| Compound | Space group | Functional | Result |
|---|---|---|---|
| orthorhombic CaNi₂In | Pmma, No. 51 | ML-r²SCAN | universal elastic anisotropy index 1.1 |
| GaCrO3 | R-3 | ML-r2SCAN+U and HSE06 | integrated molar absorption coefficient of the strongest IR band 1538 km/mol |
| orthorhombic NbHf₄As₅ | Immm, No. 71 | ML-r2SCAN+rVV10 | lowest unscreened intraband plasma energy over electric-field directions 3.4 eV |
| monoclinic Er₃Cu₃Sn₄ | C2/c, No. 15 | ML-r²SCAN | phonon free energy Fph(50 K) 21 meV atom⁻¹ |